All results below come from a machine-learned surrogate that estimates what the named method would give; none is a calculation or measurement. Some random noise has been added.

Q: What is the estimated HSE06 pairing energy (> 0 is attractive) for neutral defects for interstitial N next to interstitial Zr in diamond-cubic Ge (Fd-3m)? A: about 2.2 eV.
The table lists the estimated HSE06 complex binding energy for neutral defects (energy released on pairing) for the Y_{Si}–V_{Si} center in Si-I as 3.2 eV.
With the estimated HSE06 functional, the complex binding energy (neutral defects, energy cost of separating the pair) for the complex formed by Si at a substitutional site and O at a substitutional site in diamond-cubic germanium works out to about 0.6 eV.
For the binding energy for neutral defects (energy released on pairing) for Al on Ge's site next to interstitial Pd in diamond-cubic Ge (Fd-3m), the estimated HSE06 value is 1.3 eV.
As for the Nb–O complex (Nb_i–O_i) in silicon (Si), the complex binding energy (positive = bound) for neutral pair from neutral constituents with estimated HSE06 comes out at about 0.7 eV.
The binding energy (positive if they attract) (between neutral defects) obtained with estimated HSE06 for the Cu–Al complex (Cu<sub>i</sub>–Al<sub>Ge</sub>) in germanium is 1.09 eV.
Method: estimated HSE06; property: binding energy for neutral defects (positive = bound); structure: B on Si's site next to interstitial S in zinc-blende SiGe (F-43m, an ordered alloy); value: 0.88 eV.
For the pair binding energy for neutral defects (positive if bound) for B<sub>Si</sub>–Hf<sub>i</sub> in zinc-blende Si<sub>0.5</sub>Ge<sub>0.5</sub> (ordered arrangement of the alloy atoms), the estimated HSE06 value is 1.75 eV.
